## RuAl(110) on MgSiN2(100) (β-NaFeO2 structure)
ML-r²SCAN+rVV10 results
remark: this method failed a lab check
interface separation energy: 2.35 J/m2

## Sn(100) deposited on Pd2Si(0001) (Fe2P type)
ML-r²SCAN+rVV10 results
remark: this method failed a lab check
interface separation energy: 1.96 J/m2

## Cr(110) deposited on NbN(001) (rock salt type)
ML-r²SCAN+rVV10 results
remark: this method failed a lab check
interface separation energy: 2.86 J/m2

## In(101) deposited on LaScO3(001) (orthorhombic perovskite type)
ML-r²SCAN+rVV10 results
remark: this method failed a lab check
interface separation energy: 0.75 J/m2

## La(001) deposited on Sc2Si2O7(111) (thortveitite type)
ML-r²SCAN+rVV10 results
remark: this method failed a lab check
interface separation energy: 1.42 J/m2

## Sr(001) on Sr-ended SrHfO3(101) (orthorhombic perovskite structure)
ML-r²SCAN+rVV10 results
remark: this method failed a lab check
interface separation energy: 0.88 J/m2

## Ga(010) deposited on MgGa2O4(001) (spinel type)
ML-r²SCAN+rVV10 results
remark: this method failed a lab check
interface separation energy: 0.59 J/m2

## Be(0001) on ZrO2(210) (polar orthorhombic hafnia structure)
ML-r²SCAN+rVV10 results
remark: this method failed a lab check
interface separation energy: 1.18 J/m2

## CuZn(110) on In2O3(110) (bixbyite structure)
ML-r²SCAN+rVV10 results
remark: this method failed a lab check
interface separation energy: 1.52 J/m2

## La(111) deposited on SrO-terminated SrTiO3(001) (cubic perovskite type)
ML-r²SCAN+rVV10 results
remark: this method failed a lab check
interface separation energy: 1.37 J/m2

## Sc(0001) on OsO2(101) (rutile structure)
ML-r²SCAN+rVV10 results
remark: this method failed a lab check
interface separation energy: 5.77 J/m2

## Ni(111) deposited on Sc2Si2O7(111) (thortveitite type)
ML-r²SCAN+rVV10 results
remark: this method failed a lab check
interface separation energy: 1.10 J/m2

## Cd(0001) deposited on Mg2SiO4(100) (olivine type)
ML-r²SCAN+rVV10 results
remark: this method failed a lab check
interface separation energy: 0.69 J/m2

## Au(111) on Ti2N(101) (anti-rutile structure)
ML-r²SCAN+rVV10 results
remark: this method failed a lab check
interface separation energy: 3.07 J/m2

## CoAl(110) on YAlO3(100) (orthorhombic perovskite structure)
ML-r²SCAN+rVV10 results
remark: this method failed a lab check
interface separation energy: 1.50 J/m2

## Ta(110) on N-ended TaN(10−12) (tungsten carbide structure)
ML-r²SCAN+rVV10 results
remark: this method failed a lab check
interface separation energy: 4.27 J/m2

## Cu(111) deposited on TiAl-terminated Ti3AlC(001) (antiperovskite type)
ML-r²SCAN+rVV10 results
remark: this method failed a lab check
interface separation energy: 3.13 J/m2

## CoAl(110) deposited on B-terminated YB2(0001) (aluminium diboride type)
ML-r²SCAN+rVV10 results
remark: this method failed a lab check
interface separation energy: 4.96 J/m2

## Sn(100) deposited on ZrSi(111) (FeB type)
ML-r²SCAN+rVV10 results
remark: this method failed a lab check
interface separation energy: 1.67 J/m2

## Ta(110) deposited on TiSi(001) (FeB type)
ML-r²SCAN+rVV10 results
remark: this method failed a lab check
interface separation energy: 4.01 J/m2

## W(110) on LaOBr(001) (matlockite structure)
ML-r²SCAN+rVV10 results
remark: this method failed a lab check
interface separation energy: 0.52 J/m2

## Li(110) deposited on AlF3(10−10) (rhombohedral trifluoride type)
ML-r²SCAN+rVV10 results
remark: this method failed a lab check
interface separation energy: 0.91 J/m2

## Pd(001) deposited on WO3(001) (monoclinic tungsten trioxide type)
ML-r²SCAN+rVV10 results
remark: this method failed a lab check
interface separation energy: 0.75 J/m2

## AgMg(110) deposited on Pd2Si(0001) (Fe2P type)
ML-r²SCAN+rVV10 results
remark: this method failed a lab check
interface separation energy: 2.39 J/m2

## Ni(001) deposited on SrF2(110) (fluorite type)
ML-r²SCAN+rVV10 results
remark: this method failed a lab check
interface separation energy: 0.65 J/m2

## Sb(0001) deposited on YF3(010) (β-YF3 type)
ML-r²SCAN+rVV10 results
remark: this method failed a lab check
interface separation energy: 0.21 J/m2

## Ni(111) deposited on Ta2C(01−12) (anti-CdI2 type)
ML-r²SCAN+rVV10 results
remark: this method failed a lab check
interface separation energy: 4.17 J/m2

## Li(110) deposited on B-terminated NbB2(0001) (aluminium diboride type)
ML-r²SCAN+rVV10 results
remark: this method failed a lab check
interface separation energy: 3.38 J/m2

## Pd(111) deposited on AlN(11−20) (wurtzite type)
ML-r²SCAN+rVV10 results
remark: this method failed a lab check
interface separation energy: 2.29 J/m2

## Sr(001) deposited on KTaO3(110) (cubic perovskite type)
ML-r²SCAN+rVV10 results
remark: this method failed a lab check
interface separation energy: 1.38 J/m2

## Pb(001) on Nb2C(0001) (anti-CdI2 structure)
ML-r²SCAN+rVV10 results
remark: this method failed a lab check
interface separation energy: 2.54 J/m2

## Al3Sc(111) deposited on HfSiO4(101) (zircon type)
ML-r²SCAN+rVV10 results
remark: this method failed a lab check
interface separation energy: 1.30 J/m2